# ML-estimated lattice constant a of F-43m Nb0.87Ti0.13FeSb: 6.45 Å